These calculated values have been blurred a little, so none is exact.

For the migration barrier (along [0 0 1]) of diffusion of interstitial Li in α-quartz SiO₂ (charge state +1), approximate hybrid DFT (HSE06) yields 0.01 eV.
Approximate DFT (r2SCAN) predicts the migration barrier (in all three dimensions) for diffusion of interstitial P in zinc blende CdTe (charge state -1) (remark: In r2SCAN, at the highest saddle, a mostly filled level lies 0.28 eV above the host's conduction edge, so with that method's gap the defect may not hold this charge there) to be about 0.50 eV.
Question: For diffusion of interstitial W in bixbyite In₂O₃ (charge state +4) (remark: In r2SCAN a form with the displaced host atom further from the guest, or the host further rearranged, lies up to 1.2 eV below the lowest compact form; If the spin changes on the way, to 2 unpaired electrons, the barrier in r2SCAN could be as low as 1.58 eV; If the spin changes on the way, to 2 unpaired electrons, the barrier in HSE06 could be as low as 1.50 eV), what is the migration barrier (in all three dimensions) in approximate DFT (r2SCAN)? Answer: 2.22 eV.
Note on diffusion of interstitial Sn in zinc blende GaP (charge state +2): migration barrier (in all three dimensions) with approximate DFT (r2SCAN) is about 1.3 eV.
Result for diffusion of interstitial K in anatase TiO₂ (charge state +1), approximate DFT (r2SCAN) level, migration barrier (in all three dimensions): about 1.18 eV.
